| formula | space group | method | bulk modulus B0 [GPa] |
|---|---|---|---|
| ordered TaMn2Sb0.5As0.5 | P2/m, no. 10 | ML-r2SCAN meta-GGA | 108 |
| YNi15CrMo7O32 | C2/m | ML-r²SCAN+U | 198 |
| NpBC | Cmcm, no. 63 | ML-r2SCAN meta-GGA | 156 |
| TbDyC4 | C2/m, no. 12 | ML-r2SCAN meta-GGA | 116 |
| CuHg2BS4 | I-4, no. 82 | ML-r²SCAN+rVV10 | 85 |
| YZnF5 | C2/c | ML-r2SCAN meta-GGA | 96 |
| Sc2MnPtO7 | C2/m, no. 12 | ML-r²SCAN+U+rVV10 | 216 |
| MgSb2S4 | P321 | ML-r2SCAN meta-GGA | 21.5 |
| TaMn2In5Rh2Se8S2 | Cmm2 | ML-r²SCAN+rVV10 | 53 |
| Sr3Lu4Te9 | R3 | ML-r2SCAN meta-GGA | 37.5 |
| Cu3Bi4Te2 | P31m | ML-r²SCAN+rVV10 | 41.4 |
| Pa2VCo2Ag2O10 | Imma, no. 74 | ML-r²SCAN+U | 146 |
| MoSb2O6 | P-1, no. 2 | ML-r²SCAN+rVV10 | 49.5 |
| ordered Rb1.5K0.5CO3 | P-3m1, no. 164 | ML-r2SCAN meta-GGA | 32.0 |
| CoZnSe2 | P-4m2, no. 115 | ML-r2SCAN meta-GGA | 65 |
| In4Ga8Ag3Sn4Bi8 | I-42m, no. 121 | ML-r2SCAN meta-GGA | 46.4 |
| Ca(OH)2 | P-3m1 | ML-r²SCAN+rVV10 | 43.6 |
| ordered Ba0.5Sr0.5Al2S4 | P-1, no. 2 | ML-r²SCAN+U | 37.4 |
| Al4Ga12IrRu3 | P-4m2 | ML-r2SCAN meta-GGA | 128 |
| TbRu2Si2 | I4/mmm, no. 139 | ML-r2SCAN meta-GGA | 160 |
| Y3Si2 | R-3 | ML-r2SCAN meta-GGA | 68 |
| Sr6PtZn | P-31c | ML-r2SCAN meta-GGA | 17.6 |
| Pd2Ru | Immm | ML-r2SCAN meta-GGA | 225 |
| Bi3SbTe3O3 | P4/mmm, no. 123 | ML-r2SCAN meta-GGA | 57 |
| ThPbO4 | I41/a, no. 88 | ML-r2SCAN meta-GGA | 152 |
| Ti4In2CN | P-3m1, no. 164 | ML-r2SCAN meta-GGA | 145 |
| Y8GaGeBi3As3S4 | P3m1, no. 156 | ML-r²SCAN+rVV10 | 69 |
| Y10Zn4In3Te4Se2 | R3 | ML-r2SCAN meta-GGA | 63 |
| CsNa2VO4 | Amm2, no. 38 | ML-r2SCAN meta-GGA | 42.7 |
| Mg2MnCo5B2 | P4/mbm | ML-r2SCAN meta-GGA | 160 |
| ordered Ta0.5Nb0.5WB2 | Pmm2, no. 25 | ML-r2SCAN meta-GGA | 325 |
| Rh3InPbS2 | R-3m | ML-r2SCAN meta-GGA | 113 |